ML-r2SCAN+rVV10 predicts that amorphous Zr16.9Bi13.8Ti2.5Nb2.1O64.7 (remark: a learned potential made the glass) has a Young modulus of 86 GPa.